# Predictions of a model fitted to DFT for known or invented materials

amorphous Se68W32 oxide by ML-r2SCAN with HSE06's shift (remark: a learned potential made the glass; this method failed a lab check) => estimated Tauc gap energy E_T 3.92 eV